{"formula": "WSeO6", "sg": "R-3", "xc": "ML-DFT (r2SCAN)", "predicted gap slope with log volume [eV]": -3.78}
{"formula": "Te₄H₁₂CuN₁₀O₂", "sg": "P2₁/c", "xc": "ML-r²SCAN+rVV10", "predicted gap slope with log volume [eV]": 0.78}
{"formula": "magnesium niobium vanadium oxide MgNbVO₆", "sg": "P4₂nm", "xc": "ML-DFT (r2SCAN)", "predicted gap slope with log volume [eV]": -1.62}
{"formula": "Sr₄Mn₃O₇(AuO₃)", "sg": "Amm2", "xc": "ML-r²SCAN+U", "predicted gap slope with log volume [eV]": 0.02}
{"formula": "Sr₄Dy₉S₁₀F₁₅", "sg": "P-6m2", "xc": "ML-r²SCAN+rVV10", "remark": "4f levels left out", "predicted gap slope with log volume [eV]": 0.71}
{"formula": "tantalum vanadium oxide TaVO₄", "sg": "I4₁md", "xc": "ML-DFT (r2SCAN)", "predicted gap slope with log volume [eV]": 2.04}
{"formula": "Ni₂SnGeS₆", "sg": "Fdd2", "xc": "ML-r²SCAN+rVV10", "predicted gap slope with log volume [eV]": 1.50}
{"formula": "Ti₃Pt₄Sb₂As₂", "sg": "I-42m", "xc": "ML-DFT (r2SCAN)", "predicted gap slope with log volume [eV]": -1.04}
{"formula": "C6H6N4S4", "sg": "C2/c", "xc": "ML-r²SCAN+rVV10", "predicted gap slope with log volume [eV]": 1.42}
{"formula": "InCl3", "sg": "C2/m", "xc": "ML-r²SCAN+rVV10", "predicted gap slope with log volume [eV]": 1.22}
{"formula": "strontium tantalum oxide Sr₅Ta₆O₂₀", "sg": "P-1", "xc": "ML-r²SCAN+rVV10", "predicted gap slope with log volume [eV]": -1.18}
{"formula": "Na₂Ca₃Si₃O₁₀", "sg": "C2/c", "xc": "ML-DFT (r2SCAN)", "predicted gap slope with log volume [eV]": -5.15}
{"formula": "C₂₀F₁₂Cd₃S₂O₁₂", "sg": "P-1", "xc": "ML-r²SCAN+rVV10", "predicted gap slope with log volume [eV]": 0.53}
{"formula": "Tl4Cd3F10", "sg": "I4/mmm", "xc": "ML-DFT (r2SCAN)", "predicted gap slope with log volume [eV]": 1.18}
{"formula": "tin indium nitride Sn₂InN₄", "sg": "P-1", "xc": "ML-r²SCAN+rVV10", "predicted gap slope with log volume [eV]": -3.59}
{"formula": "thallium yttrium indium iodide Tl₂YInI₆", "sg": "R3", "xc": "ML-r²SCAN+rVV10", "predicted gap slope with log volume [eV]": 3.91}
{"formula": "SbOsSe", "sg": "P-1", "xc": "ML-DFT (r2SCAN)", "predicted gap slope with log volume [eV]": -1.83}
{"formula": "FrRbAl₆ intermetallic", "sg": "P2₁/c", "xc": "ML-DFT (r2SCAN)", "predicted gap slope with log volume [eV]": 0.14}
{"formula": "Sc(AlF4)3", "sg": "P63/m", "xc": "ML-DFT (r2SCAN)", "predicted gap slope with log volume [eV]": -4.12}
{"formula": "MnCl2", "sg": "P63mc", "xc": "ML-r²SCAN+rVV10", "predicted gap slope with log volume [eV]": 1.50}
{"formula": "SrV2O6", "sg": "C2/m", "xc": "ML-DFT (r2SCAN)", "predicted gap slope with log volume [eV]": -0.07}
{"formula": "Ba₂Ac₂Mn₄V₂CrO₁₇", "sg": "Pm", "xc": "ML-r²SCAN+U", "predicted gap slope with log volume [eV]": 2.20}
{"formula": "Al6Cr3CoB2O18", "sg": "P-1", "xc": "ML-r²SCAN+U", "predicted gap slope with log volume [eV]": -0.80}
{"formula": "zinc manganese molybdenum oxide ZnMnMoO₆", "sg": "P4₂nm", "xc": "ML-r²SCAN+U", "predicted gap slope with log volume [eV]": -1.79}